| Crystal | Space group | Method | Reflectance at a wavelength of 633 nm [%] |
|---|---|---|---|
| tetragonal Pt8 Zn1 | I4/mmm | ML-DFT-r2SCAN | 73.5 |